1. Bi1 P1 [R3m, #160]: ML-r²SCAN+rVV10, quasi-harmonic to first order mean linear thermal expansion coefficient at 300 K from r2SCAN 10.2 ppm/K
2. Co3 Fe3 Hf1 V1 [P$\bar{3}$1m, #162]: ML-r²SCAN average linear thermal expansion coefficient at 300 K 8.8 ppm/K